Estimates from a network trained on simulations (not calculations).

Y$_2$Si$_2$O$_7$ (space group #2), oxygen vacancy diffusion, ion charge: -2, path: the easiest / ML-r2SCAN on a learned potential's paths / E$_m$ 0.62 eV
Hg$_5$Te$_6$ (space group #12), Te$_{i}$ diffusion, path: the easiest / ML-r2SCAN+rVV10 on a learned potential's paths / E$_m$ 0.38 eV
NbPdSn (space group #216), Nb$_{i}$ diffusion, path: the easiest / ML-HSE06 on a learned potential's paths / E$_m$ 1.02 eV
CdGeP2 (space group I-42d), Cd migration by the interstitial mechanism, charge: 2, path: the easiest / ML-HSE06 on a learned potential's paths / E$_m$ 0.23 eV
Ti3Pd12Zn (space group P4/mmm), Pd migration by the interstitial mechanism, path: the easiest / ML-r2SCAN on a learned potential's paths / E$_m$ 0.27 eV
Li$_2$SiSe$_3$ (space group #9), Li$_{i}$ diffusion, ion charge: 1, path: the easiest / ML-HSE06 on a learned potential's paths / E$_m$ 0.23 eV
BaHfSi3O9 (space group P-6c2), Ba migration by the vacancy mechanism, charge: 2, path: the easiest / ML-r2SCAN on a learned potential's paths / E$_m$ 1.67 eV
AcOsH$_5$ (space group #63), actinium vacancy diffusion, path: the easiest / ML-HSE06 on a learned potential's paths / E$_m$ 2.28 eV